Estimates, from a fitted model

For each compound: ML-estimated band gap energy [electron-volts]; ML-estimated atomic volume Ω [Å³]; ML-estimated Debye temperature θ_D [K]; ML-estimated Young modulus [GPa]
manganese lead sulfide (Mn<sub>0.15</sub>Pb<sub>0.85</sub>S): 1.17 25 180 54
Cd0.8Sn0.1S0.9Te0.2: 1.92 26 200 44
Si<sub>0.1</sub>Sn<sub>0.9</sub>Se<sub>2</sub>: 1.27 26 170 39
Li<sub>2</sub>Fe<sub>0.4</sub>Mn<sub>0.6</sub>SiO<sub>4</sub>: 4.20 10.7 580 120
cesium sodium indium antimonide (Cs<sub>6</sub>Na<sub>3</sub>InSb<sub>4</sub>): 0.79 41 130 18
LaCl<sub>1.9</sub>Br<sub>0.1</sub>: 1.57 29 210 36
Zn<sub>1.002</sub>Te<sub>0.97</sub>Lu<sub>0.0028</sub>Sb<sub>0.0252</sub>: 2.15 28 220 59
As<sub>5</sub>Ca<sub>3</sub>Rb<sub>3</sub>SiZn: 1.42 28 230 46